Estimated by a model fitted to DFT

| Crystal | Functional | Remark | Result |
|---|---|---|---|
| FeNi (101) [P4/mmm]/Sr₂Ta₂O₇ (010) [Cmcm] | surrogate r2SCAN+rVV10 | this method failed a lab check: work of separation | interface separation energy 0.78 J m-2 |
| TiTc (110) [Pm3̄m]/MgO (100) [Fm3̄m] | surrogate r2SCAN+rVV10 | this method failed a lab check: work of separation | interface separation energy 0.87 J m-2 |
| scheelite-type LiYF₄ (101) with a Pd (001) overlayer | surrogate r2SCAN+rVV10 | this method failed a lab check: a work of adhesion's change between two substrates | work of interfacial separation per unit area 0.53 J m-2 |
| Bi₂Ir₂O₇ (111) [Fd3̄m]/CaSO₄ (100) [Cmcm] | surrogate r2SCAN+rVV10 | this method failed a lab check: work of separation | interface separation energy 0.93 J m-2 |
| UO₃ (110) [Pm3̄m]/GaAs (110) [F4̄3m] | surrogate r2SCAN+rVV10 | - | interface separation energy 1.05 J m-2 |
| P42/nmc Nb4O5(101) on I4/mmm TaNi2(110) | surrogate r2SCAN+rVV10 | - | interface separation energy 2.75 J m-2 |
| C49-type HfSi₂ (101) with an Os (0001) overlayer | surrogate r2SCAN+rVV10 | this method has passed no lab check, and failed one on pairs that react | work of interfacial separation per unit area 3.97 J m-2 |
| Pnma PtSi(100) on R-3 Ba2BiSbO6(10-11) | surrogate r2SCAN+rVV10 | this method failed a lab check: work of separation | interface separation energy 1.7 J m-2 |
| AgMg(110) on ZnWO4(010) (wolframite structure) | surrogate r2SCAN+rVV10 | this method failed a lab check: a work of adhesion's change between two substrates | work of interfacial separation per unit area 1.02 J m-2 |
| InGaSb₂ (001) [P4̄m2] [zincblende (100)]/PrOBr (001) [P4/nmm] | surrogate r2SCAN+rVV10 | - | interface separation energy 0.19 J m-2 |
| YCu₅ (101̄0) [P6/mmm]/RuAl₂ (101) [Fddd] | surrogate r2SCAN+rVV10 | this method failed a lab check: work of separation | interface separation energy 2.89 J m-2 |
| NaMgF₃ (010) [Pnma]/Cu₃TaS₄ (100) [P4̄3m] | surrogate r2SCAN+rVV10 | - | interface separation energy 0.64 J m-2 |
| PtSi (011) [Pnma]/TiAl₃ (001) [I4/mmm] | surrogate r2SCAN+rVV10 | - | interface separation energy 2.89 J m-2 |
| Ag₂BaSnSe₄ (001) [I222]/LuNbO₄ (010) [C2/c] | surrogate r2SCAN+rVV10 | - | interface separation energy 0.45 J m-2 |
| Ag₃PS₄ (010) [Pmn2₁]/CuPN₂ (110) [I4̄2d] | surrogate r2SCAN+rVV10 | - | interface separation energy 0.82 J m-2 |
| Pmmn Cu3Al(100) on Pna21 MgSiN2(100) | surrogate r2SCAN+rVV10 | this method failed a lab check: work of separation | interface separation energy 1.94 J m-2 |